Neural-network predictions for known or invented materials.

Calculations on a tetragonal Au31Mn9(3 1 0) slab (P4/m, No. 83) with an ML model of the study of adsorption in HSE06 (starting from r2SCAN's structures) yield a CO adsorption energy (HSE06) of -0.65 eV.
With ML-RPBE, we obtain for a cubic MgGeTe(1 0 0) slab (F-43m, No. 216) an E_ads(O) from RPBE of -0.35 eV.
With an ML model of the study of adsorption in HSE06 (starting from r2SCAN's structures), we obtain for the (001) surface of MoSi (I41/amd) a hydrogen adsorption energy calculated with the HSE06 hybrid functional of -0.38 eV.
With ML-r²SCAN, we obtain for a monoclinic Ac2Si2O7(0 0 1) slab (P2_1/c, No. 14) a ΔE_NH3* (r2SCAN) of -0.94 eV.
With an ML model of the study of adsorption in HSE06 (starting from r2SCAN's structures), we obtain for a tetragonal Pt2Sc3(3 0 1) slab (P4/mbm, No. 127) an OH adsorption energy (HSE06) of -2.56 eV.
With an ML model of the study of adsorption in HSE06 (starting from r2SCAN's structures), we obtain for a monoclinic Sn2Tl2O7(1 1 0) slab (C2/m, No. 12) an oxygen adsorption energy calculated with the HSE06 hybrid functional of 3.70 eV.
Calculations on a rhombohedral Co3Te8(10-11) slab (R-3, No. 148) with ML-BEEF-vdW, on RPBE's structures yield a ΔE_ads of H* (DFT, BEEF-vdW) of 0.00 eV.
Calculations on a monoclinic Bi3Ac2Sr6Sb3(2 0 1) slab (C2, No. 5) with ML-RPBE yield an E_ads(H) from RPBE of 0.12 eV.
Calculations on a monoclinic Nb2TiTe6(0 1 0) slab (C2/m, No. 12) with ML-RPBE yield a RPBE adsorption energy of N2 of 0.43 eV.
With ML-RPBE, we obtain for a tetragonal GaZn2SrSi(1 0 0) slab (I4mm, No. 107) an E_ads(H) from RPBE of -0.21 eV.
With ML-RPBE, we obtain for an orthorhombic Ni5NaGe3(1 3 1) slab (Cmcm, No. 63) an E_ads(Cl) from RPBE of -1.24 eV.
Calculations on a tetragonal Nb14B22Rh15(1 0 1) slab (I4/mmm, No. 139) with ML-r²SCAN yield a r²SCAN adsorption energy of H of -0.90 eV.
Calculations on a trigonal Zr2Hf3Ge5Te5(0001) slab (P3, No. 143) with ML-RPBE yield a RPBE adsorption energy of CH3 of 1.26 eV.
Calculations on an orthorhombic Mg4Ni5AsPt21(1 1 0) slab (Pmm2, No. 25) with ML-r²SCAN yield a r²SCAN adsorption energy of O of 0.31 eV.
With an ML model of the study of adsorption in HSE06+D4 (starting from r2SCAN's structures), we obtain for an orthorhombic ScCeCsS5(1 1 1) slab (Cmcm, No. 63) an energy change on hydrogen adsorption using the HSE06 hybrid functional with Grimme's D4 dispersion of -0.63 eV.
With ML-RPBE, we obtain for a cubic PdZn2Li(2 1 1) slab (Fm-3m, No. 225) a RPBE adsorption energy of CO of -0.47 eV.
With ML-RPBE, we obtain for the (111) surface of ZrZn4Cr (F-43m) an E_ads(N) from RPBE of -0.95 eV.
With an ML model of the study of adsorption in HSE06+D4 (starting from r2SCAN's structures), we obtain for an orthorhombic MgGeN2(1 0 0) slab (Pna2_1, No. 33) an energy change on sulfur adsorption using the HSE06 hybrid functional with Grimme's D4 dispersion of -0.72 eV.
Calculations on a triclinic Sn2Nb2C(-1 1 2) slab (P-1, No. 2) with ML-RPBE yield an E_ads(H) from RPBE of -0.17 eV.
With an ML model of the study of adsorption in HSE06+D4 (starting from r2SCAN's structures), we obtain for a rhombohedral Al4Sn(11-20) slab (R-3m, No. 166) an energy change on oxygen adsorption using the HSE06 hybrid functional with Grimme's D4 dispersion of -1.37 eV.
Calculations on the (001) surface of LaScTi8Ga8Se8 (Pmmn) with ML-RPBE yield an E_ads(O) from RPBE of -0.09 eV.
Calculations on an orthorhombic Al2Cu3Ni6Si(1 0 3) slab (Immm, No. 71) with ML-r²SCAN yield a r²SCAN adsorption energy of H of -0.75 eV.
Calculations on a NiAs-type IrSb(10-10) slab with ML-RPBE yield an E_ads(H) from RPBE of -0.37 eV.
Calculations on a cubic Ir2BSn(1 0 0) slab (Fm-3m, No. 225) with an ML model of the study of adsorption in HSE06 (starting from r2SCAN's structures) yield a fluorine adsorption energy calculated with the HSE06 hybrid functional of -0.37 eV.